Output of a DFT surrogate for known or invented materials (not calculations).

ML-r2SCAN run on Sr₂AuGe in #11 finished: predicted bandgap = 0.00 eV
ML-r2SCAN+rVV10 with HSE06 band edges run on GaSe₂ in #1, S_Se center, in the growth that favours it most (remark: further charges may be stable) finished: E_form (EF at midgap) = 0.04 eV
ML-r2SCAN run on La8Zr4Ni2Te12Ru in P4mm finished: compression modulus = 64 GPa
ML-r2SCAN+rVV10 with HSE06 band edges run on tetragonal PbTiO₃ (100) covered by rhombohedral CaPdF₆ (01-12), coincidence cell 2 finished: hole barrier from CaPdF₆ into PbTiO₃ = -2.88 eV